Surrogate-model predictions

| Formula | Functional | Remark | Result |
|---|---|---|---|
| NbGa<sub>3</sub> (001) (I4/mmm) with a HfC (100) (Fm-3m) overlayer | surrogate r2SCAN+rVV10 | - | work of separation (WoS) 2.4 J/m² |
| P4/mmm CoPt(001) on P63/mmc Mg(0001) | surrogate r2SCAN+rVV10 | - | work of separation (WoS) 3.5 J/m² |
| Im-3m Nb(110) on P-43m Cu3NbSe4(110) | surrogate r2SCAN+rVV10 | this method failed a lab check: work of separation | work of separation (WoS) 1.9 J/m² |
| TlBr (100) (Pm-3m) with a TiIr<sub>3</sub> (110) (Pm-3m) overlayer | surrogate r2SCAN+rVV10 | this method failed a lab check: work of separation | work of separation (WoS) 1.1 J/m² |
| Im-3m Ra(110) on Pnma TiB(001) | surrogate r2SCAN+rVV10 | - | work of separation (WoS) 1.6 J/m² |
| Be (0001) (P6<sub>3</sub>/mmc) with a V<sub>3</sub>Sb (111) (Pm-3n) overlayer | surrogate r2SCAN+rVV10 | - | work of separation (WoS) 3.6 J/m² |
| P-3m1 MgCl2(0001) on I4/mmm Li2CN2(101) | surrogate r2SCAN+rVV10 | - | work of separation (WoS) 0.2 J/m² |
| Ga<sub>2</sub>O<sub>3</sub> (10-11) (R-3c) with a CoB (001) (Pnma) overlayer | surrogate r2SCAN+rVV10 | this method failed a lab check: work of separation | work of separation (WoS) 2.2 J/m² |
| TiSi (110) (Pnma) with an YAg (100) (Pm-3m) overlayer | surrogate r2SCAN+rVV10 | - | work of separation (WoS) 2.8 J/m² |
| Pd (001) in contact with KCl (001) | surrogate r2SCAN+rVV10 | this method failed a lab check: a work of adhesion's change between two substrates | interfacial cleavage energy 0.6 J/m² |
| ZnAl<sub>2</sub>O<sub>4</sub> (100) (Fd-3m) with a LaMg (110) (Pm-3m) overlayer | surrogate r2SCAN+rVV10 | this method failed a lab check: work of separation | work of separation (WoS) 3 J/m² |
| BN (110) (F-43m) with a LuMg (110) (Pm-3m) overlayer | surrogate r2SCAN+rVV10 | this method failed a lab check: work of separation | work of separation (WoS) 1.9 J/m² |
| I4/mmm In(001) on P4/nmm SnO(001) | surrogate r2SCAN+rVV10 | this method failed a lab check: work of separation | work of separation (WoS) 0.4 J/m² |
| ThSe<sub>2</sub> (101) (Pnma) with a BaF<sub>2</sub> (110) (Fm-3m) overlayer | surrogate r2SCAN+rVV10 | - | work of separation (WoS) 0.8 J/m² |
| CaF<sub>2</sub> (110) (Fm-3m) with a VIr<sub>3</sub> (110) (Pm-3m) overlayer | surrogate r2SCAN+rVV10 | this method failed a lab check: work of separation | work of separation (WoS) 1.3 J/m² |
| GaSb (110) (F-43m) with an YPt<sub>2</sub> (110) (Fd-3m) overlayer | surrogate r2SCAN+rVV10 | this method failed a lab check: work of separation | work of separation (WoS) 2 J/m² |
| BaTiO<sub>3</sub> (110) (P4mm) with a Co<sub>2</sub>MnGa (110) (Fm-3m) overlayer | surrogate r2SCAN+rVV10 | this method failed a lab check: work of separation | work of separation (WoS) 1.6 J/m² |
| IrGe (011) (Pnma) with an YGa<sub>2</sub> (10-11) (P6/mmm) overlayer | surrogate r2SCAN+rVV10 | - | work of separation (WoS) 2.5 J/m² |
| PdGa (100) (P2<sub>1</sub>3) with a MoC (11-20) (P-6m2) overlayer | surrogate r2SCAN+rVV10 | - | work of separation (WoS) 3.3 J/m² |
| InAs (110) (F-43m) with a RbTmS<sub>2</sub> (10-14) (R-3m) overlayer | surrogate r2SCAN+rVV10 | - | work of separation (WoS) 0.5 J/m² |
| Hf (0001) in contact with W-terminated WC (0001) | surrogate r2SCAN+rVV10 | this method has passed no lab check, and failed one on pairs that react | interfacial cleavage energy 4.7 J/m² |
| P63/mmc Zr2InN(10-10) on C2/m In2Ge2O7(010) | surrogate r2SCAN+rVV10 | this method failed a lab check: work of separation | work of separation (WoS) 2.2 J/m² |
| Y (0001) in contact with β-silicon nitride-structured Si<sub>3</sub>N<sub>4</sub> (0001) | surrogate r2SCAN+rVV10 | this method failed its lab check | interfacial cleavage energy 3.1 J/m² |
| Fe (100) (Im-3m) with a MoB<sub>2</sub> (01-12) (R-3m) overlayer | surrogate r2SCAN+rVV10 | - | work of separation (WoS) 3.9 J/m² |